Approximate values: calculated results with some random noise added.

With the approximate r2SCAN meta-GGA functional, the top of the highest hop in which the guest moves for Ga migration by the vacancy mechanism in Ag (Fm-3m, fcc, on Ag's site, paired with a vacancy of Ag) works out to 0.5 eV.
For the conduction offset (film less substrate) of the LaCuO2(01-12)/copper zinc silicon sulfide (010) interface, approximate r²SCAN+rVV10 with HSE06 band edges yields 0.27 eV.
System: a F interstitial defect neighboring substitutional Ti on the Zr site (F(i)–Ti(Zr)) in monoclinic ZrO2 (#14) (remark: Ti_Zr–F_i can rearrange into a lower defect); functional: approximate PBE0; transition level above valence band (-1/-2): about 4.25 eV.
Evaluating the partition energy (inside Si0.75Ge0.25 less inside Si) for substitutional C on Ge or Si sites at the Si0.75Ge0.25/Si(110) interface (at a coverage of 1.19 × 10¹⁴ atoms cm⁻²) (remark: the alloy is an ordered stand-in) with approximate r2SCAN meta-GGA gives -0.03 eV.
Applied to a H interstitial defect neighboring As on a lattice site (H(i)–As(Ge)) in diamond-cubic Ge, approximate HSE06 hybrid DFT gives the binding energy (positive if they attract) (Fermi level at the conduction band's bottom) as 1.02 eV.
Turning to B on Be's site next to Li on Be's site in wurtzite BeO (P63mc), the approximate HSE06 hybrid DFT binding energy (positive if they attract) (Fermi level at the valence band's top) amounts to -0.09 eV.
What does approximate HSE06 hybrid DFT give for the migration barrier (in all three dimensions) of P interstitial migration in garnet Y3Al5O12 (net charge +5)? 3.31 eV.
Turning to a vacancy on the O sublattice neighboring a vacancy on the La sublattice (V(O)–V(La)) in rhombohedral LaAlO3, the approximate HSE06 hybrid DFT binding energy (positive if they attract) (between neutral defects) amounts to 7.16 eV.
The approximate r2SCAN meta-GGA number for the segregation energy (from the interior of Si0.5Ge0.5) of an interstitial Li atom at the Si0.5Ge0.5-on-Si(110) interface (at a coverage of 1.19 × 10¹⁴ atoms cm⁻²) (remark: the alloy is an ordered stand-in) is 0.00 eV.
For the valence offset (film less substrate) of the silver aluminum sulfide (101)/copper cadmium germanium selenide (001) interface, approximate r²SCAN+rVV10 with HSE06 band edges yields about -0.8 eV.
For AlAs0.75Sb0.25/In0.3125Al0.6875As on InP(001), the electron barrier from the first layer into the second expected from approximate HSE06+SOC is about 0.01 eV.
If you need the migration barrier (along [0 0 1]) for Cl migration by the vacancy mechanism in GeO2 (P3121, α-quartz, on O's site, paired with a vacancy of O, charge +3) (remark: The guest and the vacancy have formal charges of one sign, so they may repel, and be kept together only by the definition), approximate r2SCAN meta-GGA gives about 2.30 eV.
